Machine-learning estimates for real and hypothetical materials (not simulated directly)

1. Ge2Si5H2 in Aem2: ML-HSE06 electronic contribution to the dielectric constant 8.4
2. TlZr2SiSe2 in P-3m1: ML-r2SCAN predicted Eg 0.00 eV
3. rhenium in platinum at 600 K: ML-r2SCAN free energy of grain boundary segregation -0.01 eV
4. Cu in Fm-3m, isolated Mo solute atom: ML-r2SCAN impurity solution energy relative to its pure element 2.04 eV
5. HfZrCl8 in C2: ML-optB86b-vdW predicted Eg 3.17 eV
6. Be2TaN3 in C2/m, W-for-Ta substitution (W(Ta)): ML-r2SCAN with HSE06 band edges (remark: further charges may be stable) E(+/0) - E_VBM 1.96 eV
7. P63/mmc GaS (0001) deposited on I41/amd NbBO4 (110): ML-r2SCAN+rVV10 with HSE06 band edges VBO (GaS relative to NbBO4) 3.23 eV
8. I-42m Cu2HgGeS4 (110)/Pnma GeSe (001): ML-r2SCAN+rVV10 (remark: this method failed a lab check) work of separation W_sep 0.46 J m⁻²
9. Pm-3n Nb3Te (100)/Pnma BaCu2Se2 (100): ML-r2SCAN+rVV10 (remark: this method failed a lab check) work of separation W_sep 2.66 J m⁻²
10. Co3RuRh2 in R32, (10-14)-oriented surface: ML-r2SCAN workfunction 4.65 eV
11. V7O9 in R3c: ML-r2SCAN+U E_f -2.37 eV/atom
12. Po2Zn3In5 in Ibam, (011)-oriented surface: ML-r2SCAN workfunction 4.12 eV
13. amorphous Al54Ga46 oxide: ML-r2SCAN+rVV10 (remark: a learned potential made the glass) formation energy per atom (E_form) -2.65 eV/atom
14. amorphous Ta50Nb46Ti4 oxide: ML-r2SCAN with HSE06's shift (remark: a learned potential made the glass; this method failed a lab check) predicted Tauc gap energy ET 4.28 eV
15. K2ReN3 in Cmcm: ML-G0W0 with spin-orbit coupling predicted Eg 1.95 eV
16. La3LuScBr7Cl6 in P1: ML-HSE06 predicted Eg 1.86 eV